Properties predicted by machine learning for possibly hypothetical materials (not calculations):

At the ML-r2SCAN+rVV10 level, KCaCdBr5 in C2/c shows a predicted minimum vertical gap between the valence and conduction bands of 3.9 eV. At the ML-r2SCAN meta-GGA level, Na4Ir2OF10 in I4/mmm, no. 139 shows a predicted minimum vertical gap between the valence and conduction bands of 0.5 eV. At the ML-r2SCAN+rVV10 level, Fr12Bi4Te4As2S11 in P-4 shows a predicted minimum vertical gap between the valence and conduction bands of 1.5 eV. At the ML-r2SCAN meta-GGA level, BaSm2Ga2O7 in Cc, no. 9 (remark: 4f levels left out) shows a predicted minimum vertical gap between the valence and conduction bands of 4.3 eV. At the ML-r2SCAN+U+rVV10 level, Na2MnI2Cl2 in C2/m, no. 12 shows a predicted minimum vertical gap between the valence and conduction bands of 3.8 eV. At the ML-r2SCAN+U+rVV10 level, Cs3FeI5 in I4/mcm, no. 140 shows a predicted minimum vertical gap between the valence and conduction bands of 2.4 eV. At the ML-r2SCAN meta-GGA level, Na2OsO5 in P21/c shows a predicted minimum vertical gap between the valence and conduction bands of 2.0 eV. At the ML-r2SCAN+U level, CaMo2Se2(PSe4)2 in C2/c, no. 15 shows a predicted minimum vertical gap between the valence and conduction bands of 1.3 eV. At the ML-r2SCAN+rVV10 level, Sn2Ge3As10 in P31, no. 144 shows a predicted minimum vertical gap between the valence and conduction bands of 0.5 eV. At the ML-HSE06 hybrid DFT level, Na2GdCl5 in Pnma, no. 62 shows a predicted minimum vertical gap between the valence and conduction bands of 5.8 eV. According to ML-r2SCAN+rVV10, BaCa2As2 in P-3m1, no. 164 has a predicted minimum vertical gap between the valence and conduction bands of 1.9 eV. According to ML-HSE06 hybrid DFT, ZnCr(TeO3)2 in C2/c, no. 15 has a predicted minimum vertical gap between the valence and conduction bands of 2.9 eV. According to ML-r2SCAN+U, Ca2MnF6 in P-31m, no. 162 has a predicted minimum vertical gap between the valence and conduction bands of 5.0 eV. At the ML-r2SCAN meta-GGA level, MnY2Se4 in Fd-3m shows a predicted minimum vertical gap between the valence and conduction bands of 1.6 eV. According to ML-r2SCAN+U, NiMn(NO3)2 in C2/m, no. 12 has a predicted minimum vertical gap between the valence and conduction bands of 2.3 eV. At the ML-r2SCAN+rVV10 level, Tl4PuS4 in C2/m shows a predicted minimum vertical gap between the valence and conduction bands of 0.6 eV. At the ML-r2SCAN meta-GGA level, Sc3WN5 in P63mc, no. 186 shows a predicted minimum vertical gap between the valence and conduction bands of 1.3 eV. According to ML-HSE06 hybrid DFT, Hg9Se3S8Br4 in P1, no. 1 has a predicted minimum vertical gap between the valence and conduction bands of 2.4 eV. According to ML-r2SCAN+rVV10, Rb4Hf3S14 in C2/c, no. 15 has a predicted minimum vertical gap between the valence and conduction bands of 2.2 eV. At the ML-r2SCAN meta-GGA level, NaBS2O8 in P2/c shows a predicted minimum vertical gap between the valence and conduction bands of 7.1 eV. According to ML-HSE06 hybrid DFT, K4Mg2PbSn in Amm2, no. 38 has a predicted minimum vertical gap between the valence and conduction bands of 0.4 eV. According to ML-HSE06 hybrid DFT, K2Mg3F8 in C2/m, no. 12 has a predicted minimum vertical gap between the valence and conduction bands of 8.7 eV. At the ML-r2SCAN meta-GGA level, Sr3GeO5 in Cm shows a predicted minimum vertical gap between the valence and conduction bands of 3.3 eV. At the ML-HSE06 hybrid DFT level, PtH2I4 in P-1, no. 2 shows a predicted minimum vertical gap between the valence and conduction bands of 2.1 eV. According to ML-r2SCAN meta-GGA, La3Bi5Sc7IrO24 in P1, no. 1 has a predicted minimum vertical gap between the valence and conduction bands of 2.0 eV. At the ML-r2SCAN meta-GGA level, Ra6ZnCdN4O18 in P-3m1, no. 164 shows a predicted minimum vertical gap between the valence and conduction bands of 3.0 eV. According to ML-r2SCAN meta-GGA, LiCdS2 in Pnnm, no. 58 has a predicted minimum vertical gap between the valence and conduction bands of 1.6 eV. At the ML-r2SCAN+rVV10 level, NaCrSnTe3 in P21/m, no. 11 shows a predicted minimum vertical gap between the valence and conduction bands of 0.6 eV. According to ML-r2SCANh, AgAl3As2S2 in P-4m2, no. 115 has a predicted minimum vertical gap between the valence and conduction bands of 2.5 eV. At the ML-r2SCAN+rVV10 level, LiB2H19C7N4 in P21/c, no. 14 shows a predicted minimum vertical gap between the valence and conduction bands of 5.1 eV. At the ML-r2SCAN+rVV10 level, K3NaMgCl6 in R-3c shows a predicted minimum vertical gap between the valence and conduction bands of 5.9 eV. According to ML-HSE06 hybrid DFT, NaHgZn2InTe5 in P212121, no. 19 has a predicted minimum vertical gap between the valence and conduction bands of 1.5 eV.